Surrogate-model predictions

ML-predicted r2SCAN+rVV10 predicts that Pt2B (0001) grown on ThTe (111) has an interfacial work of separation of 3.92 J/m^2. ML-predicted r2SCAN+rVV10 predicts that Zr5Te6 (10-10) grown on Co2FeAl (111) has an interfacial work of separation of 3.17 J/m^2.